Estimated by a model fitted to DFT

According to ML-estimated r²SCAN+rVV10, P-31m Ta2N(11-2-1) on I-42d CuAlTe2(110) (remark: this method failed a lab check: work of separation) has a work of separation (WoS) of 1.99 J/m².